These calculated values have been blurred a little, so none is exact

## monoclinic HfO2, interstitial O
approximate HSE06 results
ε(+2/+1) − E_V: 0.55 eV

## 4H-SiC, chlorine at a carbon site
approximate HSE06 results
transition level above valence band (+3/+2): 1.94 eV